Machine-learned estimates follow: all values approximate what the named method would give, and none is a calculation or measurement. Some random noise has been added.

The binding energy (energy released when two neutral defects form a neutral pair) that estimated HSE06 assigns to SiGe (F-43m) with the Ni_Ge substitutional defect sitting right next to Sc at a site normally held by Ge is about 1.0 eV.
According to estimated r2SCAN+rVV10, the relaxed separation energy per unit area for the Ir(111)-on-antifluorite-type Na2O(111) interface carrying an amount of Ti equivalent to 0.44 ML (remark: this method failed a lab check: a work of adhesion's change between two substrates) equals 1.68 J/m².
Applied to the Sb_Te substitutional defect in the first coordination shell of P at a site normally held by Te in ZnTe, estimated HSE06 gives the neutral binding energy (referenced to the two isolated neutral defects, positive if pairing is favoured) as 0.2 eV.
The estimated HSE06 complex binding energy (sum of the two neutral formation energies minus that of the neutral pair) for a single Ru interstitial directly beside the Mn_Ge substitutional defect in Ge (Fd-3m) is about 1.6 eV.
Within the estimated HSE06 approximation, the pair binding strength (energy by which the neutral pair lies below its separate neutral constituents) for the Au_Sr substitutional defect directly beside W on the Ti sublattice in SrTiO3 (I4/mcm) takes the value 1.22 eV.
For the Rh(001)/CaF2(111) (fluorite structure) junction incorporating H at 5.9 atoms per nm² (remark: this method failed a lab check: a work of adhesion's change between two substrates), the relaxed work of separation expected from estimated r2SCAN+rVV10 is 0.48 J/m2.
